Q: What does ML-DFT-r2SCAN give for the (2 0 1) facet of GeBrF [P2_13]?
A: The E_surf is 0.07 J/m^2.

Task: estimate the ML-DFT-r2SCAN result for the (0 1 1) facet of BaMg3Al7NiS15 [Cmcm] (from the bulk band edges).
Answer: E_vac − E_VBM 5.34 eV

Q: What does ML-r2SCAN+rVV10 give for melt-quenched amorphous Ga–C–N (21 at.% Ga, 70 at.% C and 9 at.% N, mass density 2.626 g cm⁻³) (remark: a learned potential made the glass)?
A: The energy of formation ΔEf is 0.33 eV per atom.

Q: What does ML-r2SCAN+rVV10 with HSE06 band edges give for a cubic NaCl(100)/NaCl-type LiI(111) heterostructure?
A: The ΔEv (film relative to the substrate) is -2.39 eV.

Q: What does ML-DFT-r2SCAN give for the (0 1 0) facet of Hf3Ti2Cu3 [Immm]?
A: The workfunction is 4.12 eV.

Task: estimate the ML-RPBE result for the (1 1 0) facet of La9Ta6Mo3As19 [C2/m].
Answer: ΔE_CO* (RPBE) -1.27 eV

Q: What does ML-DFT-r2SCAN give for the (0 0 1) facet of La2PtGe2 [I4_1/amd]?
A: The E_surf is 0.95 J/m^2.

Q: What does ML-r2SCAN+rVV10 give for NiAl(110) on LiTaO3(11−20) (lithium niobate structure) (remark: this method failed a lab check)?
A: The interface separation energy is 1.28 J/m^2.